Surrogate-model predictions

estimated r2SCAN predicts that Mo atom at an interstitial site [0] in ZnS (space group F-43m) (zinc-blende) has a migration barrier of 1.05 eV.
ML-estimated HSE06 predicts that As on Zr's site next to interstitial O in monoclinic ZrO2 has a binding energy associated with As_Zr(-3) + O_i(-2) → As_Zr–O_i(-5) of -0.61 eV.
ML-HSE06 gives vacancy-mediated W_Al (V_Al partner) carrying total charge -2 in θ-Al2O3 a migration barrier of 3.12 eV.
ML-predicted r2SCAN predicts that Sc_int with charge +3 in TiO2 (rutile) has a diffusion barrier of 0.88 eV.
estimated HSE06 gives a C-on-O substitution paired with the vanadium interstitial in cubic indium oxide a binding energy for C_O^•• + vanadium_i^• + 2 e⁻ ⇌ (C_O-vanadium_i)^• (isolated defects minus complex) of 1.69 eV.
ML-estimated HSE06 gives Zr at a site normally held by Sc next to interstitial N in bixbyite Sc2O3 a binding energy (positive if they attract) (Zr_Sc(+1) + N_i(-2) → Zr_Sc–N_i(-1)) of 1.02 eV.
surrogate HSE06 predicts that Cu on Ga's site next to W on Ga's site in wurtzite GaN (space group P63mc) has a binding energy (positive if they attract) (Fermi level at the valence band's top) of 0.84 eV.
ML-estimated HSE06 predicts that Ag substituting for Si paired with Sr substituting for C in 4H-SiC (remark: shallow levels aren't counted) has a ε(+4/+3) − E_V of 0.1 eV.